Surrogate-model predictions

We ran ML-predicted r2SCAN+rVV10 on a film of GeSe(100) [Pnma] on DyNiSb(110) [F4̄3m] and found that its W_sep is 1.04 J m⁻².